Estimated by a model fitted to DFT

Compound; System; Functional; Binding energy Eb for (Pd_Si–vanadium_i)[+] formed from Pd_Si[0] + vanadium_i[+] (positive if bound) [eV]
silicon; substitutional Pd dopant neighboring an interstitial vanadium atom; estimated HSE06; 1.26